Source of all values: a machine-learned model estimating the named method's output, not calculations or measurements. Some random noise has been added.

For the Cr(110)-on-tungsten carbide-type TaN(10-10) interface carrying 11.9 atoms of P per square nanometre (remark: not checked against measurements), the relaxed work of separation expected from ML-r2SCAN is 0.6 J/m².
Result for the interface between Co(0001) and La2SiO5(100) (X1 oxyorthosilicate structure) containing an amount of Si equivalent to 0.15 ML (remark: this method failed a lab check: a work of adhesion's change between two substrates), ML-r2SCAN+rVV10 level, impurity-modified work of separation: about 1.28 J/m².
Result for an overlayer of Ir(111) on Nb2O5(110) (B-type pentoxide structure) with 9.5 atoms/nm² of Mg at the buried interface (remark: not checked against measurements), ML-r2SCAN level, relaxed separation work (lower of the values for leaving the impurity on the film or on the substrate): 2.37 J/m2.
In the case of the interface between Ga(010) and rutile-type MgF2(100) containing 4.5e14 Al atoms per square centimetre (remark: this method failed a lab check: a work of adhesion's change between two substrates), the relaxed adhesion energy (work per area to split the interface, minimized over which surface keeps the impurity) from ML-r2SCAN+rVV10 is about 0.46 J/m².
Turning to Ni(111) in contact with wurtzite-type AlN(10-10) across an interface containing 9.7e14 P atoms per square centimetre (remark: not checked against measurements), the ML-r2SCAN film-substrate work of separation (including relaxation, with the impurity remaining on the surface where it is more stable) amounts to 1.0 J/m².
Within ML-r2SCAN, the work of separation (relaxed separated slabs minus the joined interface, per unit area, with the impurity on its preferred side) for Cu(001) bonded to TiO2-ended cubic perovskite-type BaTiO3(001) with 0.62 ML of H in between (remark: not checked against measurements) comes to 0.64 J/m².
The entry for the interface between TiN(001) and NiSi2(110) (fluorite structure) containing S at a dose of 9.8e14 cm^-2 (remark: not checked against measurements) records the ML-r2SCAN interfacial work of separation (both surfaces relaxed, impurity retained by the one that binds it more strongly) as 0.8 J/m2.
Applied to Nb(110) bonded to zircon-type HfSiO4(101) with Cl at a dose of 9.7e14 cm^-2 in between (remark: this method failed a lab check: a work of adhesion's change between two substrates), ML-r2SCAN+rVV10 gives the relaxed adhesion energy (work per area to split the interface, minimized over which surface keeps the impurity) as 0.57 J/m2.
Entry for Cr(110) bonded to lithium niobate-type LiTaO3(10-10) with S at 0.62 monolayer coverage in between (remark: not checked against measurements): ML-r2SCAN work of separation (relaxed separated slabs minus the joined interface, per unit area, with the impurity on its preferred side) = 0.1 J/m².
Within the ML-r2SCAN approximation, the interfacial work of separation for Pd(111) bonded to PtCoO2(01-12) (delafossite structure) with B at a dose of 9.7e14 cm^-2 in between (remark: not checked against measurements) takes the value about 2.1 J/m².
Method: ML-r2SCAN+rVV10; property: work of separation (relaxed separated slabs minus the joined interface, per unit area, with the impurity on its preferred side); structure: Rh(001)/orthorhombic perovskite-type LaScO3(100) with a sheet density of 1.4e15 O atoms per cm² between film and substrate (remark: this method failed a lab check: a work of adhesion's change between two substrates); value: 1.43 J/m2.
The value we adopt for the ML-r2SCAN relaxed work of adhesion of NiAl(110)/Ni2B(112) (CuAl2 structure) with 0.65 ML of C between film and substrate (remark: not checked against measurements) is about 1.80 J/m².
ML-r2SCAN interfacial work of separation for the Fe(110)/rutile-type ZnF2(110) interface after the addition of Cl at 4.8 atoms per nm² (remark: not checked against measurements): 0.1 J/m².
This section concerns rock salt-type TaC(001) covered first with an amount of Mn equivalent to 0.58 ML and then with CuAu(101) (remark: this method has passed no lab check, and failed one on pairs that react), whose relaxed separation energy per unit area in ML-r2SCAN+rVV10 is 3.21 J/m².
If ML-r2SCAN is used for the interface between Ni(111) and lithium niobate-type LiTaO3(11-20) containing 11.1 C atoms per square nanometre (remark: not checked against measurements), the resulting film-substrate work of separation (including relaxation, with the impurity remaining on the surface where it is more stable) is 0.4 J/m2.
Applied to Cd(0001)/β-YF3-type YF3(010) with 9.6 atoms/nm² of C between film and substrate (remark: this method failed a lab check: a work of adhesion's change between two substrates), ML-r2SCAN+rVV10 gives the work of separation (relaxed separated slabs minus the joined interface, per unit area, with the impurity on its preferred side) as about 0.3 J/m2.
The ML-r2SCAN data give the relaxed separation work for the Ta(110)/C-ended Ti3AlC(111) (antiperovskite structure) junction incorporating an amount of P equivalent to 0.71 ML (remark: not checked against measurements) as 3.1 J/m2.
